Neural-network predictions for real and hypothetical materials (not first-principles results).

At the ML-r²SCAN level, the β-Ga₂O₃(100)–Ta₅B₆ interface shows an energy per unit interface area of 1.36 J/m².

At the ML-r²SCAN level, VNi2 on InGaP2(001) shows an energy per unit interface area of 0.21 J/m².

According to ML-r²SCAN, the SiGe(001)–LaZn interface has an energy per unit interface area of -1.02 J/m².

At the ML-r²SCAN level, the Cd₂SeTe(110)–Co₂Si interface shows an energy per unit interface area of 1.59 J/m².

According to ML-r²SCAN, the ZnS(110)–WC interface has an energy per unit interface area of 2.45 J/m².

According to ML-r²SCAN, the SiGe(110)–Ti₃AlC₂ interface has an energy per unit interface area of -0.78 J/m².

At the ML-r²SCAN level, the AlN(101̄0)–Mg₂Er interface shows an energy per unit interface area of 1.11 J/m².

According to ML-r²SCAN, the α-Ga₂O₃(112̄0)–MoNi₃ interface has an energy per unit interface area of 1.88 J/m².

At the ML-r²SCAN level, the ZnSe(110)–ZrSi interface shows an energy per unit interface area of 0.20 J/m².

According to ML-r²SCAN, NbNi3 on InGaP2(110) has an energy per unit interface area of 0.56 J/m².

According to ML-r²SCAN, the Ge(001)–PtCoO₂ interface has an energy per unit interface area of -1.77 J/m².

At the ML-r²SCAN level, the β-Ga₂O₃(001)–C₄₉-TiSi₂ interface shows an energy per unit interface area of -0.74 J/m².

According to ML-r²SCAN, the InP(001)–ScRh interface has an energy per unit interface area of 0.15 J/m².

According to ML-r²SCAN, NiB on c-BN(110) has an energy per unit interface area of 3.70 J/m².

At the ML-r²SCAN level, the InAlP₂(110)–ZrOs₂ interface shows an energy per unit interface area of 0.43 J/m².

At the ML-r²SCAN level, the GaN(101̄0)–Y₂In interface shows an energy per unit interface area of -0.91 J/m².